Neural-network predictions for possibly hypothetical materials (not simulated directly):

| Formula | Space group | Functional | Largest phonon DOS gap [cm-1] |
|---|---|---|---|
| BaO | P63/mmc | ML-DFT-r2SCAN | 4 |